Surrogate-model predictions

Ni3B(010) [Pnma] covered by LaGa2(0001) [P6/mmm] / ML-predicted r2SCAN+rVV10 / work of separation: 3.8 J/m²
Pm-3m CuAu3(111) on Cm ScAl3N4(010) [wurtzite (11-20)] / ML-predicted r2SCAN+rVV10 (remark: this method failed a lab check: work of separation) / work of separation: 1.6 J/m²